1. Zr$_2$N$_2$O [P6$_3$/mmc]: ML-DFT-r2SCAN elastic anisotropy (universal index) 0.98
2. Al0.1875Ga0.8125Sb/InAs0.75P0.25 on InP(001): ML-HSE06 + spin-orbit coupling estimated band gap E$_g$ of Al$_{0.1875}$Ga$_{0.8125}$Sb 0.78 eV
3. BaAg2VS4 [I222]: ML-DFT-r2SCAN vibrational Helmholtz energy A$_{vib}$ at 298 K -38 meV per atom
4. Bi2Sn2O7 [Fd-3m], at 300 K: ML-DFT-r2SCAN volumetric heat capacity at constant volume 2.48 MJ/(m³ K)